Surrogate-model predictions

Task: estimate the ML-HSE result for Br_O-Lu_Hf in monoclinic hafnium oxide (remark: shallow levels aren't counted).
Answer: transition level ε(−1/−2) measured from the VBM 5.4 eV